Surrogate-model predictions

According to estimated HSE06, a Mo_Si substitution next to a Ni_i interstitial in hafnon (HfSiO4) (remark: shallow levels aren't counted) has a ε(0/-1) above the valence band maximum of 5.54 eV.

According to ML-estimated HSE06, Ni at a C site beside Be substituting for Si in 4H-SiC (remark: shallow levels aren't counted) has a transition level above valence band (-1/-2) of 2.54 eV.

According to estimated HSE06, a complex of interstitial N and interstitial vanadium in wurtzite AlN in P6₃mc (remark: shallow levels aren't counted) has a trap level E_t − E_v (2+/3+) of 0.29 eV.

At the surrogate HSE06 level, the first-neighbour pair formed by Si substituting for Sn and one In atom in place of a host Sn atom in tetragonal rutile SnO2 (remark: shallow levels aren't counted) shows a thermodynamic 0/-1 level above the valence band of 1.04 eV.

At the ML-HSE06 level, an Y atom occupying a Ga site beside W in place of one Ga atom in hexagonal GaN (remark: shallow levels aren't counted) shows a thermodynamic charge transition level (+3/+2) from the valence band of 1.22 eV.

At the ML-predicted HSE06 level, W replacing an In atom beside Mo substituting for In in bixbyite In2O3 (remark: shallow levels aren't counted) shows a transition level above valence band (+5/+4) of 1.34 eV.

At the ML-HSE06 level, the first-neighbour pair formed by one Mo atom in place of a host W atom and a single Li atom replacing W in bulk 2H-WS2 (remark: shallow levels aren't counted) shows a thermodynamic 0/-1 level above the valence band of 0.24 eV.

According to surrogate HSE06, a C_F substitution paired with a Re atom occupying a Ca site in fluorite CaF2 (remark: shallow levels aren't counted) has a location of ε(+2/+1) above the valence band edge of 4.23 eV.

At the surrogate HSE06 level, a Cr atom at an interstitial site next to interstitial O in zinc-blende GaAs in F-43m (remark: shallow levels aren't counted) shows a transition level above valence band (+2/+1) of 0.2 eV.

According to ML-estimated HSE06, Sn at a site normally held by Si as a nearest neighbour of Sn occupying one Si site in alpha-quartz SiO2 in P3221 (remark: shallow levels aren't counted) has a +1/0 ionization level above the VBM of 0.06 eV.

According to ML-predicted hybrid DFT (HSE06), a substitutional Ge impurity at the In site next to the vanadium interstitial in cubic indium(III) phosphide in #216 (remark: shallow levels aren't counted) has an ε(+3/+2) − E_v of 0.34 eV.

According to ML-predicted HSE06, a single Be atom replacing Zr next to Li on the Zr sublattice in m-ZrO2 (remark: shallow levels aren't counted) has a position of the +1/0 level above the VBM of 0.71 eV.